Approximate values: calculated results with some random noise added.

For the association energy for Ca_Ga⁻ + Mn_Ga⁻ → (Ca_Ga–Mn_Ga)²⁻ (energy released on pairing) of Ca on Ga's site next to Mn on Ga's site in wurtzite GaN (P63mc), approximate r2SCAN yields -0.48 eV.
We report the approximate r2SCAN+rVV10 with HSE06 band edges E_c − E_F at the interface for cubic SrO(100) covered by α-Ga(001) (remark: this method failed a lab check: a barrier's change between two metals on one substrate) as about 1.3 eV.
For Al- or Ga-site Sn at the AlN-on-GaN(0001) interface (sheet concentration of 2.85×10¹⁴ atoms/cm²), approximate r2SCAN gives the partition energy in AlN relative to GaN as about 0.31 eV.
[approximate dielectric-dependent hybrid+SOC] The conduction band lineup (KNbO3 measured from Ba0.5Ca0.5Zr0.75Hf0.25O3) for the Ba0.5Ca0.5Zr0.75Hf0.25O3/KNbO3 interface on KTaO3(001) (remark: this method failed a lab check: barrier for electrons) is -2.57 eV.
If approximate r2SCAN is used for Al- or Ga-site Si at the Al0.25Ga0.75N-on-GaN(0001) interface (sheet concentration of 2.85×10¹⁴ atoms/cm²), the resulting relative energy for Ga-site substitution in the 5th GaN atomic layer (main interface site taken as zero) is about -0.02 eV.
Turning to a perovskite LaLuO3(001)/orthorhombic Rh2S3(001) heterostructure, the approximate r2SCAN+rVV10 with HSE06 band edges conduction band lineup (LaLuO3 measured from Rh2S3) amounts to 3.44 eV.
